Neural-network predictions for known or invented materials (not calculations)

We ran ML-r²SCAN on BaY₅Zn₂Ag₆Sb₃ (No. 140) and found that its D(EF) is 0.374 per eV per atom.

When CaCu2AgCl5 (C2/c) is calculated with ML-r²SCAN+rVV10, the estimated direct band gap deformation potential ∂Eg,dir/∂ln V is -1.43 eV.

When ordered CuIn₀.₅Al₀.₅S₂ (No. 121) is calculated with ML-r²SCAN+SOC, the bandgap (r2SCAN, SOC included) is 0.88 eV.

When Y5GaSi2 (I4/mcm) is calculated with ML-r²SCAN, the zero-point vibrational energy is 28.4 meV/atom.

When Al0.8125Ga0.1875Sb/In0.1875Al0.0625Ga0.75Sb on GaSb(001) is calculated with ML-HSE06+SOC, the estimated energy gap of Al₀.₈₁₂₅Ga₀.₁₈₇₅Sb is 1.37 eV.

When the Hf-Pd-Sn compound HfPd₆Sn (No. 38) is calculated with ML-r²SCAN, the root-mean-square Fermi velocity is 5.26 ×10⁵ m/s.

We ran ML-r²SCAN+U on NiGeO2 (P1) and found that its energy separation to the next conduction band of the same spin is 0.21 eV.

We ran ML-r²SCAN on the bismuth oxide Bi₄O₅ (No. 215) and found that its crystallographic density Dx is 8.31 g/cm3.

We ran ML-r²SCAN on SrSiAgSn (No. 26) and found that its R at λ = 450 nm is 50.6 %.

When Ir10Pt5Au18 (Fm-3m) is calculated with ML-r²SCAN, the crystallographic density Dx is 19.5 g/cm3.

We ran ML-r²SCAN on the Sr-La-Cu-Pd compound Sr₁₂La₃CuPd₁₂ (No. 111) and found that its highest plasma frequency ωp in any direction is 2.62 eV.

When ordered Hf₀.₅Ti₀.₅O₂ (No. 4) (at 300 K) is calculated with ML-r²SCAN, the median mean free path (MFP) of heat-conducting phonons is 29.7 nm.